At the ML-r²SCAN shifted to the HSE06 gap level, tetragonal PdLuNaF6 (P42nm, #102) shows a predicted absorption onset relative to the band gap of 0.03 eV.

At the ML-r²SCAN shifted to the HSE06 gap level, triclinic BaOsV2O8 (P1, #1) shows a predicted absorption onset relative to the band gap of 0.05 eV.